Q: What does ML-r²SCAN give for a-SiO₂/(Tb,P)Ox/a-HfO₂ (Tb:P = 75:25 in the interlayer) (remark: a learned potential made the glass; this method failed a lab check; the HfO2 is largely crystalline)?
A: The ΔVT is -0.359 V.

Q: What does ML-r²SCAN give for a-SiO₂/(Sr,Nd)Ox/a-HfO₂ (Sr:Nd = 75:25 in the interlayer) (remark: a learned potential made the glass; this method failed a lab check; the HfO2 is largely crystalline)?
A: The ΔVT is -1.045 V.

Task: estimate the ML-r²SCAN result for a-SiO₂/(B,Al)Ox/a-HfO₂ (B:Al = 75:25 in the interlayer) (remark: a learned potential made the glass; this method failed a lab check; the HfO2 is largely crystalline).
Answer: ΔVT -0.107 V

Q: What does ML-r²SCAN give for a-SiO₂/(Mg,Hg)Ox/a-HfO₂ (Mg:Hg = 75:25 in the interlayer) (remark: a learned potential made the glass; this method failed a lab check; the HfO2 is largely crystalline)?
A: The ΔVT is -0.622 V.

Q: What does ML-r²SCAN give for amorphous SiO2/HfO2 with an oxide layer of Sc (remark: a learned potential made the glass; this method failed a lab check; the HfO2 is largely crystalline)?
A: The ΔVT is -0.118 V.

Task: estimate the ML-r²SCAN result for a-SiO₂/(Lu,Ta)Ox/a-HfO₂ (Lu:Ta = 50:50 in the interlayer) (remark: a learned potential made the glass; this method failed a lab check; the HfO2 is largely crystalline).
Answer: ΔVT -0.075 V

Q: What does ML-r²SCAN give for a-SiO₂/(Nb,Sc)Ox/a-HfO₂ (Nb:Sc = 75:25 in the interlayer) (remark: a learned potential made the glass; this method failed a lab check; the HfO2 is largely crystalline)?
A: The ΔVT is -0.144 V.

Task: estimate the ML-r²SCAN result for amorphous SiO2/HfO2 with an oxide layer of 75% Th and 25% Mg (remark: a learned potential made the glass; this method failed a lab check; the HfO2 is largely crystalline).
Answer: ΔVT -0.387 V

Q: What does ML-r²SCAN give for amorphous SiO2/HfO2 with an oxide layer of 75% Ho and 25% Po (remark: a learned potential made the glass; this method failed a lab check; the HfO2 is largely crystalline)?
A: The ΔVT is -0.663 V.

Task: estimate the ML-r²SCAN result for an amorphous SiO₂–HfO₂ dielectric stack incorporating an interlayer of polonium oxide (remark: a learned potential made the glass; this method failed a lab check; the HfO2 is largely crystalline).
Answer: ΔVT -0.844 V

Task: estimate the ML-r²SCAN result for a-SiO₂/(Al,Mg)Ox/a-HfO₂ (Al:Mg = 75:25 in the interlayer) (remark: a learned potential made the glass; this method failed a lab check; the HfO2 is largely crystalline).
Answer: ΔVT 0.013 V

Q: What does ML-r²SCAN give for a-SiO₂/(Ag,Nd)Ox/a-HfO₂ (Ag:Nd = 75:25 in the interlayer) (remark: a learned potential made the glass; this method failed a lab check; the HfO2 is largely crystalline)?
A: The ΔVT is -0.888 V.

Q: What does ML-r²SCAN give for a-SiO₂/(Lu,Na)Ox/a-HfO₂ (Lu:Na = 75:25 in the interlayer) (remark: a learned potential made the glass; this method failed a lab check; the HfO2 is largely crystalline)?
A: The ΔVT is -0.691 V.

Q: What does ML-r²SCAN give for a-SiO₂/(Ta,Sc)Ox/a-HfO₂ (Ta:Sc = 75:25 in the interlayer) (remark: a learned potential made the glass; this method failed a lab check; the HfO2 is largely crystalline)?
A: The ΔVT is -0.119 V.

Task: estimate the ML-r²SCAN result for a-SiO₂/(Nb,Yb)Ox/a-HfO₂ (Nb:Yb = 50:50 in the interlayer) (remark: a learned potential made the glass; this method failed a lab check; the HfO2 is largely crystalline).
Answer: ΔVT -0.084 V

Q: What does ML-r²SCAN give for a-SiO₂/(Nb,La)Ox/a-HfO₂ (Nb:La = 75:25 in the interlayer) (remark: a learned potential made the glass; this method failed a lab check; the HfO2 is largely crystalline)?
A: The ΔVT is -0.280 V.

Task: estimate the ML-r²SCAN result for amorphous SiO2/HfO2 with an oxide layer of 50% Lu and 50% Ho (remark: a learned potential made the glass; this method failed a lab check; the HfO2 is largely crystalline).
Answer: ΔVT -0.285 V

Task: estimate the ML-r²SCAN result for a-SiO₂/(Nb,In)Ox/a-HfO₂ (Nb:In = 50:50 in the interlayer) (remark: a learned potential made the glass; this method failed a lab check; the HfO2 is largely crystalline).
Answer: ΔVT -0.137 V

Task: estimate the ML-r²SCAN result for a-SiO₂/(Pa,Lu)Ox/a-HfO₂ (Pa:Lu = 75:25 in the interlayer) (remark: a learned potential made the glass; this method failed a lab check; the HfO2 is largely crystalline).
Answer: ΔVT -0.113 V

Q: What does ML-r²SCAN give for a-SiO₂/(Mo,Pm)Ox/a-HfO₂ (Mo:Pm = 75:25 in the interlayer) (remark: a learned potential made the glass; this method failed a lab check; the HfO2 is largely crystalline)?
A: The ΔVT is -0.324 V.

Task: estimate the ML-r²SCAN result for a-SiO₂/(Ge,Li)Ox/a-HfO₂ (Ge:Li = 75:25 in the interlayer) (remark: a learned potential made the glass; this method failed a lab check; the HfO2 is largely crystalline).
Answer: ΔVT -0.387 V

Q: What does ML-r²SCAN give for amorphous SiO2/HfO2 with an oxide layer of 50% V and 50% Li (remark: a learned potential made the glass; this method failed a lab check; the HfO2 is largely crystalline)?
A: The ΔVT is -0.703 V.

Q: What does ML-r²SCAN give for amorphous SiO2/HfO2 with an oxide layer of 75% Li and 25% Nb (remark: a learned potential made the glass; this method failed a lab check; the HfO2 is largely crystalline)?
A: The ΔVT is -0.805 V.

Task: estimate the ML-r²SCAN result for a-SiO₂/(In,Sc)Ox/a-HfO₂ (In:Sc = 50:50 in the interlayer) (remark: a learned potential made the glass; this method failed a lab check; the HfO2 is largely crystalline).
Answer: ΔVT -0.121 V